Ba(SeSiN)I (Pnma)
functional: ML-r²SCAN
ε<sub>s</sub>: 9.3

P43212 SiO2(101) on Fm-3m LiF(100)
functional: ML-r2SCAN+rVV10
remark: this method failed a lab check
W<sub>sep</sub>: 1.16 J/m²

NaTa0.75Nb0.25O3/Sr0.5Pb0.5TiO3 on NaNbO3(001)
functional: an ML model of a dielectric-dependent hybrid+SOC
remark: this method failed a lab check
conduction band offset E<sub>c</sub>(Sr<sub>0.5</sub>Pb<sub>0.5</sub>TiO<sub>3</sub>) − E<sub>c</sub>(NaTa<sub>0.75</sub>Nb<sub>0.25</sub>O<sub>3</sub>): -0.20 eV

cubic SrPd<sub>2</sub>(110)/D88 Ti<sub>5</sub>Si<sub>3</sub>(10-10) junction
functional: ML-r2SCAN+rVV10
remark: this method failed a lab check
W<sub>sep</sub>: 3.55 J/m²

orthorhombic Nb<sub>3</sub>Si<sub>5</sub> (Fdd2), (001) face
functional: an ML model of the study of adsorption in HSE06+D4 (starting from r2SCAN's structures)
HSE06-D4 adsorption energy of OH: -1.16 eV

GaAs(001) contacted by Pb
functional: ML-r²SCAN
interfacial energy σ: 0.59 J/m²

AlGaSb<sub>2</sub>(110) contacted by NbCr<sub>2</sub>
functional: ML-r2SCAN with HSE06 band edges
remark: this method failed a lab check
φ<sub>Bn</sub>: 0.38 eV

Pd(111) on YVO4(110) (zircon structure)
functional: ML-r2SCAN+rVV10 with HSE06 band edges
φ<sub>Bn</sub>: 0.76 eV